# Approximate values from a learned model (not simulated directly)

ML-DFT (r2SCAN) predicts that La2 O4 Sn1 [No. 19] has an isotopically pure average lattice thermal conductivity at 300 K (r2SCAN, BTE) of 1.9 W/mK.
ML-r2SCAN+rVV10 predicts that amorphous Sn68Bi32 oxide (remark: a learned potential made the glass) has a ΔE_form of -1.7 eV atom⁻¹.
ML-r2SCAN with HSE06's shift gives amorphous Sb-Se-La (28 at.% Se and 17 at.% La, balance Sb) (remark: a learned potential made the glass; this method failed a lab check) an estimated Tauc bandgap E_g of 0.8 eV.
ML-r2SCAN with HSE06 band edges predicts that lanthanum monosilicide on an InGaP₂(001) substrate (remark: this method failed a lab check) has a φ_Bn of 0.5 eV.
ML-DFT (r2SCAN) predicts that IrGe on ZnO(10-10) has an interface energy E_int of 1.3 J/m².
ML-r2SCAN+rVV10 gives Pnma PdGe(101) on Fd-3m C(110) (remark: this method failed a lab check) a work of separation of 3.0 J/m².
ML-r2SCAN+rVV10 gives Ag3 Br12 In1 Zn4 [No. 6] a bulk modulus K of 19 GPa.
ML-r2SCANh predicts that Al1 O4 Sc1 [No. 109] has an electronic dielectric constant of 3.8.
ML-DFT (r2SCAN) predicts that Ru7 Sb6 Yb4 [No. 229] has a formation enthalpy of -0.6 eV atom⁻¹.
ML-BEEF-vdW, on RPBE's structures predicts that the (001) face of Co1 Ga5 Ti1 [No. 127] has a CO adsorption energy (BEEF-vdW) of -1.1 eV.
ML-DFT (r2SCAN) gives PdV on a silica substrate (remark: a learned potential made the glass) an unrelaxed W_sep of 0.7 J/m².
ML-r2SCAN+rVV10 gives Fm3̄m sodium selenide (111) on Immm Na₂PtO₂(001), lattice match 2 (remark: this method failed a lab check) a work of separation of 0.6 J/m².
ML-r2SCAN+rVV10, quasi-harmonic to first order predicts that Sb2Te3 [R-3m] has a r²SCAN orientation-averaged coefficient of linear thermal expansion at 300 K of 16 10⁻⁶/K.
ML-DFT (r2SCAN) gives the (001) face of C1 Fe2 Nb14 Ru14 Ti7 [No. 8] a work function Φ of 4.0 eV.
ML-DFT (r2SCAN) predicts that neutral V_Ge in Ge2 Nb1 Sc1 [No. 194] (Ge-rich conditions) has a formation enthalpy of 1.8 eV.
ML-r2SCAN+rVV10 gives Ce1 Te4 Zn2 [No. 58] an estimated E_g of 0.3 eV.
ML-r2SCAN+rVV10 with HSE06 band edges predicts that P-3m1 SrMg2Sb2(0001) on I-43m Li3NbO4(110) has a VBM of the film relative to the substrate of 4.4 eV.
ML-r2SCAN+D3 gives amorphous Se-Te-Ga-As (34 at.% Te, 8 at.% Ga and 5 at.% As, balance Se) (remark: a learned potential made the glass) an energy of formation per atom of 0.0 eV atom⁻¹.
ML-DFT (r2SCAN) predicts that Al2 As3 In1 [No. 2] has an ε_elec from r2SCAN of 9.
ML-r2SCAN, quasi-harmonic to first order predicts that Li3TlCo4Ir2Pd6 [P-62m] has a r²SCAN orientation-averaged coefficient of linear thermal expansion at 300 K of 15 10⁻⁶/K.
ML-r2SCAN+rVV10 with HSE06 band edges predicts that Ho_Be in Be4 Se3 Te1 [No. 160] (remark: further charges may be stable; 4f levels left out) has a transition level ε(+1/0) measured from the VBM of 2.0 eV.
ML-r2SCAN+rVV10 with HSE06 band edges predicts that Cr_Sb in S3 Sb2 [No. 62] (under the most favorable growth conditions for the defect) (remark: further charges may be stable) has a formation energy with the Fermi level at midgap of 0.9 eV.
ML-r2SCAN with HSE06 band edges predicts that N_Ge in Cd2 Ge1 P4 Si1 [No. 82] (under the most favorable growth conditions for the defect) (remark: further charges may be stable) has a formation energy with the Fermi level at midgap of 3.5 eV.
ML-r2SCAN+rVV10 predicts that a two-layer FeS slab (remark: this method failed a lab check) has a work of separation of 0.33 J/m².